Estimates, from a fitted model

# ML-estimated fusion temperature [K]; ML-estimated volume per atom [Å³]
ZnH2 is 417, 11.1
Cu1.67Bi0.33O (copper bismuth oxide) (#224) is 1266, 14.4
K2CaY2F10 is 1192, 14.5
Ho3W2Li3O12 (holmium tungsten lithium oxide) is 1790, 11.7
WCl (tungsten chloride) is 1016, 21
CrSCl4 is 542, 25
Co2O3 (cobalt oxide) is 1777, 9.0
ErAlC2 (erbium aluminum carbide) is 2178, 12.6
Rb3AlBr6 is 766, 36
FeCo2C3O9 is 1183, 9.7
Rb7Ce2Cl13 (rubidium cerium chloride) is 985, 36
Tb2Ti2Se7 (terbium titanium selenide) is 1486, 23
K2CaHfF8 (potassium calcium hafnium fluoride) is 1185, 15.0
Cl2Ge is 415, 26
Rb2Sr3SnBr12 (rubidium strontium tin bromide) is 815, 35
CeP2 (cerium phosphide) is 1757, 21
Co3Bi2S2 (cobalt bismuth sulfide) is 1053, 17.7
Sm5IO7 is 2442, 17.5
Nb3Br7 (Cmce) is 1019, 26
KNOSi is 1511, 13.8
HgSb2 (mercury antimonide) is 567, 28
YAgF4 (yttrium silver fluoride) is 1163, 13.9
CsLaCaCl6 (cesium lanthanum calcium chloride) is 1059, 32
Nd2Ge2S7 is 1298, 23
Pb2SI2 is 823, 35
TbSc3S6 (terbium scandium sulfide) is 1759, 21
K2GeO3 is 1267, 17.2
ZrAlSi (zirconium aluminum silicide) is 1911, 17.2
KSb4 (potassium antimonide) is 687, 35
LaDyO3 is 2560, 15.3
Cd1.15In1.7Sn0.144Zr0.006O4 is 1793, 13.3
intermetallic Y4Bi3 is 2018, 29